At the ML-r²SCAN+rVV10 level, pyrochlore Bi₂Ru₂O₇ (100) on a hexagonal Mg (0001) substrate (remark: this method failed a lab check) shows an interface separation energy of 3.36 J/m^2.
According to ML-r²SCAN+rVV10, Fm-3m Au(111) on P-421m BaS3(001) (remark: this method failed a lab check) has an interface separation energy of 0.72 J/m^2.
At the ML-r²SCAN+rVV10 level, defect chalcopyrite ZnAl₂Te₄ (100) on a cubic TaN (100) substrate (remark: this method failed a lab check) shows an interface separation energy of 0.74 J/m^2.
According to ML-r²SCAN+rVV10, Fm-3m LiF(100) on P63/mmc Ti(0001), fit 2 (remark: this method failed a lab check) has an interface separation energy of 0.97 J/m^2.
According to ML-r²SCAN+rVV10, rhombohedral B₁₃C₂ (0001) on a hexagonal CuAlO₂ (112̄0) substrate, coincidence cell 3 (remark: this method failed a lab check) has an interface separation energy of 2.39 J/m^2.
According to ML-r²SCAN+rVV10, cubic Laves phase PrMg₂ (110) on a rhombohedral GeTe (112̄0) substrate (remark: this method failed a lab check) has an interface separation energy of 2.08 J/m^2.
At the ML-r²SCAN+rVV10 level, face-centered cubic Rh (111) on an orthorhombic PrScO₃ (100) substrate (remark: this method failed a lab check) shows an interface separation energy of 1.73 J/m^2.
According to ML-r²SCAN+rVV10, α-CaF₂ (110) on a B3 BeTe (110) substrate (remark: this method failed a lab check) has an interface separation energy of 0.90 J/m^2.
At the ML-r²SCAN+rVV10 level, fcc Cu (110) on an orthorhombic Y₃TaO₇ (110) substrate (remark: this method failed a lab check) shows an interface separation energy of 1.35 J/m^2.
At the ML-r²SCAN+rVV10 level, hexagonal CdS (0001)B on a trigonal SrMg₂As₂ (101̄1) substrate (remark: this method failed a lab check) shows an interface separation energy of 0.96 J/m^2.
According to ML-r²SCAN+rVV10, face-centered cubic Rh (110) on a B2 NdHg (110) substrate (remark: this method failed a lab check) has an interface separation energy of 3.96 J/m^2.
According to ML-r²SCAN+rVV10, hexagonal BeO (101̄0) on a hexagonal Si₃N₄ (101̄0) substrate (remark: this method failed a lab check) has an interface separation energy of 1.82 J/m^2.
At the ML-r²SCAN+rVV10 level, rutile-type IrO₂ (110) on an orthorhombic Bi₂MoO₆ (100) substrate (remark: this method failed a lab check) shows an interface separation energy of 1.68 J/m^2.
According to ML-r²SCAN+rVV10, Fm-3m Ag(100) on R-3c CaCO3(21-34) (remark: this method failed a lab check) has an interface separation energy of 0.50 J/m^2.
At the ML-r²SCAN+rVV10 level, rhombohedral SnSb₂Te₄ (0001) on a monoclinic Gd₃BiO₃ (001) substrate (remark: this method failed a lab check) shows an interface separation energy of 0.82 J/m^2.
At the ML-r²SCAN+rVV10 level, body-centered cubic Na (111) on a rhombohedral Ba₃Nb₂O₈ (011̄2) substrate (remark: this method failed a lab check) shows an interface separation energy of 0.46 J/m^2.
According to ML-r²SCAN+rVV10, tetragonal PtS (110) on a B1 LiF (100) substrate, coincidence cell 2 (remark: this method failed a lab check) has an interface separation energy of 0.32 J/m^2.
According to ML-r²SCAN+rVV10, I4/mmm KrF2(112) on P6/mmm HfB2(0001) (remark: this method failed a lab check) has an interface separation energy of 6.06 J/m^2.
According to ML-r²SCAN+rVV10, hexagonal TiB₂ (101̄2) on a tetragonal AgYTe₂ (001) substrate (remark: this method failed a lab check) has an interface separation energy of 1.87 J/m^2.
According to ML-r²SCAN+rVV10, rhombohedral Ba₂PCl (101̄4) on an orthorhombic PrScO₃ (100) substrate (remark: this method failed a lab check) has an interface separation energy of 0.90 J/m^2.
According to ML-r²SCAN+rVV10, B1 KF (100) on a rhombohedral YOF (0001) substrate (remark: this method failed a lab check) has an interface separation energy of 0.32 J/m^2.
At the ML-r²SCAN+rVV10 level, body-centered cubic Ta (110) on an orthorhombic Sr₂Sn (100) substrate (remark: this method failed a lab check) shows an interface separation energy of 1.53 J/m^2.
According to ML-r²SCAN+rVV10, hexagonal BeO (101̄0) on a hexagonal Ru (0001) substrate (remark: this method failed a lab check) has an interface separation energy of 1.35 J/m^2.
At the ML-r²SCAN+rVV10 level, hexagonal SrIn₂P₂ (101̄2) on a trigonal CaI₂ (0001) substrate (remark: this method failed a lab check) shows an interface separation energy of 0.27 J/m^2.
At the ML-r²SCAN+rVV10 level, 3C-Ag (110) on a cubic BaF₂ (111) substrate (remark: this method failed a lab check) shows an interface separation energy of 0.51 J/m^2.
According to ML-r²SCAN+rVV10, Im-3m Li(100) on Pm-3m Ni3Si(100) (remark: this method failed a lab check) has an interface separation energy of 2.72 J/m^2.
According to ML-r²SCAN+rVV10, zircon-type HfSiO₄ (110) on a delafossite PtCoO₂ (0001) substrate (remark: this method failed a lab check) has an interface separation energy of 2.68 J/m^2.
At the ML-r²SCAN+rVV10 level, tetragonal NiF₂ (100) on a brownmillerite Ca₂Al₂O₅ (010) substrate (remark: this method failed a lab check) shows an interface separation energy of 2.01 J/m^2.
According to ML-r²SCAN+rVV10, body-centered cubic Na (110) on a BaMoSe₃ (111) (Pm3̄m) substrate (remark: this method failed a lab check) has an interface separation energy of 1.18 J/m^2.
According to ML-r²SCAN+rVV10, face-centered cubic Pd (100) on a tetragonal HgCdTe₂ (100) [zincblende (110)] substrate (remark: this method failed a lab check) has an interface separation energy of 2.21 J/m^2.
According to ML-r²SCAN+rVV10, trigonal BaMg₂P₂ (101̄1) on a cubic Si (110) substrate (remark: this method failed a lab check) has an interface separation energy of 0.95 J/m^2.
According to ML-r²SCAN+rVV10, NaCl-type ThP (100) on a trigonal MgAl₂C₂ (0001) substrate (remark: this method failed a lab check) has an interface separation energy of 1.09 J/m^2.